Approximate values from a learned model for known or invented materials

| crystal | method | remark | electron injection barrier [eV] |
|---|---|---|---|
| NbGe2 on N-terminated diamond(001) | ML-r2SCAN with HSE06 band edges | this method failed a lab check | 3.2 |